ML estimates for materials that may not exist:

[ML-r2SCAN+rVV10] ThTeS (space group F-43m), (110) surface: surface formation energy = 0.67 J/m²
[ML-PBEsol] monoclinic Cs21La2Se3I7O44 (space group Cc, No. 9): shear modulus μ = 9.9 GPa
[ML-r2SCAN with HSE06 band edges] ErSi on H-terminated diamond(111) (remark: this method failed a lab check; 4f levels left out): n-type Schottky barrier = 3.87 eV
[ML-r²SCAN] hexagonal BaZnSi (space group P63/mmc, No. 194) (remark: without LO-TO splitting): ω_max(Γ) = 255 cm^-1
[ML-HSE06] (010) orthorhombic Sr2InMoO5N surface (space group Cmc21, No. 36), from the bulk band edges: valence band maximum below the vacuum level = 6.94 eV
[ML-r²SCAN] triclinic SrSiHg2Rh2Se8 (space group P1, No. 1): electron effective mass m* = 0.49 m_e
[ML-r²SCAN] LuMg2As3 (space group P-3m1): bulk elastic modulus = 68 GPa
[ML-r²SCAN] (100) monoclinic TlVO3 surface (space group C2/c, No. 15): valence band maximum below the vacuum level = 6.15 eV
[ML-HSE06] ScTaO3 (space group Pnma): ε_inf = 6.73
[ML-r2SCAN+D3] a-Se-Ge-Si (15 at.% Ge and 11 at.% Si, balance Se) (remark: a learned potential made the glass): predicted band gap E_g excluding band-tail states = 1.86 eV
[ML-HSE06] tetragonal Ba3Sn2 (space group P43212, No. 96), point defect Si_Sn (remark: further charges may be stable): acceptor ionization energy (0/−1) = 0.69 eV
[ML-r²SCAN] monoclinic Co8O7 (space group Cm, No. 8) (remark: without LO-TO splitting): ω_max(Γ) = 548 cm^-1